ML-DFT-HSE06 predicts that Tl₂InAlF₆ [R-3] has a predicted energy band gap of 3.68 eV. ML-r²SCAN+rVV10 with HSE06 band edges gives a vacant arsenic site (VAs) in Ba₃Ga₃As₅ [R-3c] (under the most favorable growth conditions for the defect) (remark: further charges may be stable) a defect formation energy at mid-gap of 1.40 eV. ML-DFT-r2SCAN gives Sr3NaSbO6 [R-3c] an optical dielectric constant of 3.39. ML-DFT-r2SCAN predicts that TbPo [Fm-3m] has a bulk resistivity at room temperature of 55 μΩ-cm. ML-DFT-r2SCAN predicts that Ni8IrS8 [Fm-3m] has a K0 of 131 GPa. ML-r²SCAN+rVV10 on a learned potential's paths gives potassium hopping between interstitial positions in KSc₃H₈ [R-3m] (path: the easiest) a migration energy of 0.65 eV. ML-r²SCAN+rVV10 predicts that amorphous La58Hf20Co11Ge11 oxide (remark: a learned potential made the glass) has a density of 6.67 g cm⁻³. ML-r²SCAN+rVV10 with HSE06 band edges gives zircon-structured HfSiO₄(101) with a Cu(001) overlayer an n-type barrier height of 3.52 eV. ML-r²SCAN+rVV10 gives C₁₄H₁₀CdN₆Zn [Cccm] a K0 of 19.2 GPa. ML-RPBE predicts that SrRu₃O₉ (001) [P2₁/m] has a ΔE_H (RPBE) of -1.52 eV. ML-DFT-r2SCAN gives Zr₃Ti₃Nb₂Zn₂Ga₂ (111) [Pm-3m] a workfunction of 3.74 eV. ML-DFT-HSE06 predicts that MnZrF₆ (110) [Fm-3m] (from the bulk band edges) has an IP of 8.71 eV. ML-r²SCAN+rVV10 with HSE06 band edges gives monolayer PtS₂ supported on VSe₂ (remark: this method failed a lab check) an n-type barrier height of 0.94 eV. ML-r²SCAN with HSE06's shift predicts that a-Si₀.₆₇Y₀.₂₃Ca₀.₁O₁.₀₀₇N₀.₅₁₉ (remark: a learned potential made the glass; this method failed a lab check) has a predicted Eg (Tauc) of 4.94 eV. ML-r²SCAN with HSE06 band edges gives a fluorine dopant on an oxygen site (FO) in Li₂TaNbO₆ [R3] (remark: further charges may be stable) a donor level (0/+) above Ev of 4.35 eV. ML-r²SCAN+rVV10 with HSE06 band edges gives X1 oxyorthosilicate-structured La₂SiO₅(100) with a Zn(0001) overlayer an n-type barrier height of 2.53 eV.